Approximate values from a learned model for known or invented materials (not first-principles results)

GeMoSe3S3 (space group No. 40)
functional: ML-r²SCAN
ε_s: 7.6

CsTl4Al5Os5O20 (space group P-4)
functional: ML-HSE06
ε_s: 11.0

Ba(HCO3)2·4H2O (space group C2/c)
functional: ML-r2SCAN and r2SCAN+rVV10
ε_s: 5.81

ZFO (space group No. 5)
functional: ML-r2SCAN+U and HSE06
ε_s: 14.2